Machine-learning estimates for real and hypothetical materials

Task: estimate the ML-r2SCAN meta-GGA result for the (210) surface of CaYZn4Ge4Pt4 (P42/mnm).
Answer: surface formation energy 1.14 J/m2

Q: What does ML-r2SCAN+rVV10 give for hexagonal Mg(0001) deposited on cubic ZrRu(110), coincidence cell 3 (remark: this method failed a lab check)?
A: The W_sep is 2.49 J/m2.

Q: What does ML-r2SCAN+rVV10 with HSE06 band edges give for tetragonal Ba2Nb5O9(001) deposited on tetragonal CdSnAs2(110) (remark: this method failed a lab check)?
A: The n-type Schottky barrier height is -0.30 eV.

Q: What does ML-r2SCAN+rVV10 with HSE06 band edges give for the AlN(10−10)–Ce(001) interface?
A: The n-type Schottky barrier height is 2.39 eV.

Q: What does ML-r2SCAN meta-GGA give for Na2ZnSiO4 (Pc)?
A: The electron effective mass m* is 0.44 m0.

Q: What does ML-r2SCAN+rVV10 give for the Ta2C(0001)–Pt(111) interface (remark: this method failed a lab check)?
A: The W_sep is 6.13 J/m2.

Task: estimate the ML model of the study of adsorption in HSE06 (starting from r2SCAN's structures) result for the kutnohorite CaMn(CO3)2 (10-14) surface.
Answer: ΔE_ads(NH3) at the HSE06 level -0.78 eV

Q: What does ML-r2SCAN+rVV10 with HSE06 band edges give for the SnS2 monolayer/Pd(111) interface (remark: this method failed a lab check)?
A: The n-type Schottky barrier height is 0.38 eV.

Task: estimate the ML-r2SCAN meta-GGA result for a neutral vacancy on the Cu sublattice (V_Cu) in Ni3Cu (Pmmn) (Cu-rich regime).
Answer: E_form 1.50 eV

Q: What does ML-r2SCAN+rVV10 with HSE06 band edges give for cubic Cu(100) deposited on tetragonal Ga2AsP(100) [zincblende (110)] (remark: this method failed a lab check)?
A: The n-type Schottky barrier height is 1.04 eV.

Q: What does ML-PBEsol+U give for ZnCuF4 (I4/mcm)?
A: The optical dielectric constant is 2.82.

Q: What does ML-r2SCAN meta-GGA give for the Mg6Ru2In (011) surface (Immm)?
A: The surface formation energy is 1.00 J/m2.

Q: What does ML-r2SCAN meta-GGA give for PtRhAl2 (Imm2)?
A: The formation energy from the elements is -1.03 eV/atom.

Q: What does ML-HSE06+SOC give for an In0.3125Al0.6875As0.1875P0.8125/In0.1875Ga0.8125P heterostructure, strained to GaAs0.875P0.125 (001) (remark: this method failed a lab check)?
A: The conduction band offset of In0.1875Ga0.8125P with respect to In0.3125Al0.6875As0.1875P0.8125 is 0.17 eV.

Task: estimate the ML-r2SCAN meta-GGA result for Li4Be3O5 (Imm2).
Answer: shear modulus μ 92 GPa

Task: estimate the ML-r2SCAN meta-GGA result for the TaRhAs (012) surface (Pnma).
Answer: E_vac − EF 4.41 eV